Approximate values: calculated results with some random noise added.

Approximate HSE06 hybrid DFT predicts the association energy (> 0 is attractive) for neutral pair from neutral constituents for $\mathrm{B_{Si}}$-$\mathrm{As_{Si}}$ in alpha-quartz silicon(IV) oxide (P3$_2$21) to be about 3.6 eV.
With approximate r2SCAN meta-GGA, the relative energy E$_{rel}$ on a lattice site in the 1st atomic plane of Ge (main interface site taken as zero) for the GaAs/Ge(110) heterojunction with C replacing an interfacial Ge atom (1.46×10¹⁴ cm⁻²) is about -0.02 eV.
Approximate r2SCAN meta-GGA trap level E$_t$ − E$_v$ (+1/0) for interstitial O in alpha-quartz SiO2 (P3221): about 0.5 eV.
The approximate r2SCAN with HSE06 band edges value of the p-type Schottky barrier height for a Hf$_5$Si$_3$/Si(110) Schottky contact, with interfacial Bi (remark: this method failed its lab check) is 0.0 eV.
Based on approximate r2SCAN meta-GGA, the GB segregation energy at the energetically preferred site for fluorine in silver at 850 K is estimated at about -1.01 eV.
The approximate HSE06 hybrid DFT energy change on moving the impurity from bulk germanium to the interface for interstitial Cl at the Si$_{0.5}$Ge$_{0.5}$/Ge(001) interface (1.55×10¹⁴ cm⁻²) (remark: the alloy is an ordered stand-in) is about -0.20 eV.
Approximate HSE06 hybrid DFT puts the energy of the highest-lying transition state in which the impurity atom moves for Al-vacancy-assisted migration of Al-site In in corundum aluminum(III) oxide (triply negative) at about 2.59 eV.
For Cl on Se's site next to interstitial H in 2H-WSe2 (P63/mmc), the trap level E$_t$ − E$_v$ (+1/0) expected from approximate HSE06 hybrid DFT is 0.60 eV.
Here the metastable trap depth E$_c$ − E$_t$ (0/-1) for $\mathrm{Y_{Hf}}$-$\mathrm{La_{Hf}}$ in ferroelectric orthorhombic hafnium(IV) oxide is given by approximate HSE06 hybrid DFT as 5.15 eV.
We consider $\mathrm{Sn_{In}}$-$\mathrm{C_{O}}$ in bixbyite diindium trioxide (Ia$\bar{3}$) (remark: C_O–Sn_In(+7) has rearranged away from the named sites; C_O–Sn_In(+7) may not be converged; C_O–Sn_In(+5) may not be converged), for which the approximate PBE0 trap level E$_t$ − E$_v$ (+7/+5) is 0.40 eV.
Estimated ΔE$_m$ ([0 1 0] direction) for $\mathrm{Pd_{i}}$ migration in θ-aluminum(III) oxide (doubly positive) (approximate HSE06 hybrid DFT): 0.5 eV.
For a system consisting of Mg on Si's site next to Mg on Si's site in β-Si3N4 (P63/m) (remark: Mg_Si–Mg_Si(-4) may not be converged), the approximate r2SCAN meta-GGA E$_{rel}$ (lowest found at r = 3.89 Å, q = -4, zero at the nearest pair) is about -1.0 eV.
For reference, the approximate PBE0 association energy (> 0 is attractive) for $\mathrm{N_{O}}^{•••}$ + $\mathrm{Ti_{Hf}}^{×}$ ⇌ ($\mathrm{N_{O}}$-$\mathrm{Ti_{Hf}}$)$^{•••}$ for $\mathrm{Ti_{Hf}}$-$\mathrm{N_{O}}$ in o-hafnium(IV) oxide (Pca2$_1$) is about 1.1 eV.
When oxygen substituted for nitrogen at the interface of AlN grown on GaN(0001) (0.71×10¹⁴ cm⁻²) is treated with approximate r2SCAN meta-GGA, the energy to transfer the dopant from the GaN interior to the interface is about 0.20 eV.
For Cl migration by the vacancy mechanism in Y2O3 (Ia-3, bixbyite, on O's site, paired with a vacancy of O, charge +3), the three-dimensional migration energy at the approximate r2SCAN meta-GGA level of theory is 1.75 eV.
Applied to TiO$_2$(100) [P4$_2$/mnm]/cubic CaTe(100), approximate r2SCAN+rVV10 with HSE06 band edges gives the VBO (TiO$_2$ − CaTe) as about -2.61 eV.
Entry for Zn-vacancy-assisted migration of Zn-site Ti in zinc-blende ZnSe (net charge 0): approximate HSE06 hybrid DFT three-dimensional migration energy = about 1.56 eV.
